Estimated by a model fitted to DFT

Within ML-predicted r2SCAN+rVV10, trigonal La₂O₃(011̄1) on a CaF₂(111) substrate is found to have a work of separation of 0.96 J/m². Within ML-predicted r2SCAN+rVV10, ScNi₂(110) on a Pd(110) substrate is found to have a work of separation of 4.98 J/m². Within ML-predicted r2SCAN+rVV10, MoSe₂(0001) on a LiI(111) substrate is found to have a work of separation of 0.26 J/m². Within ML-predicted r2SCAN+rVV10, Fm-3m Pb(100) on P42/mnm IrO2(110) is found to have a work of separation of 1.8 J/m².